formula	functional	remark	density (d) [g/cm^3]
amorphous N66Ti34 oxide	ML-r2SCAN+rVV10	a learned potential made the glass	3.6
non-crystalline Al–Nb–O (33.1 at.% Al, 4.9 at.% Nb and 62 at.% O)	ML-r2SCAN+rVV10	a learned potential made the glass	3.5
non-crystalline La–Ti–O–N (29.5 at.% La, 9.8 at.% Ti, 54 at.% O and 6.7 at.% N)	ML-r2SCAN+rVV10	a learned potential made the glass	5.8
non-crystalline Al–Ca–O (23 at.% Al, 21.2 at.% Ca and 55.8 at.% O)	ML-r2SCAN+rVV10	a learned potential made the glass	2.9
non-crystalline Ta–Y–Si–O (18.8 at.% Ta, 9.9 at.% Y, 3.2 at.% Si and 68.2 at.% O)	ML-r2SCAN+rVV10	a learned potential made the glass	6.7
a-AlSr (atomic ratio Al:Sr = 71:29)	ML-r2SCAN+rVV10	a learned potential made the glass	3.2
non-crystalline GeAsTe (atomic ratio Ge:As:Te = 9:54:37)	ML-r2SCAN+rVV10	a learned potential made the glass	5.2
a-GaNiNbZr (atomic ratio Ga:Ni:Nb:Zr = 47:29:14:10)	ML-r2SCAN	a learned potential made the glass	7.7
non-crystalline SiTeSe (atomic ratio Si:Te:Se = 28:58:14)	ML-r2SCAN+rVV10	a learned potential made the glass	4.3
amorphous W88P12	ML-r2SCAN	a learned potential made the glass	16.6
non-crystalline Ti–Zr–Si–O–N (21.6 at.% Ti, 9.8 at.% Zr, 3.5 at.% Si, 56 at.% O and 9.1 at.% N)	ML-r2SCAN+rVV10	a learned potential made the glass	4.3
amorphous Ni54Nb28Zr18 oxide	ML-r2SCAN+rVV10	a learned potential made the glass	5.3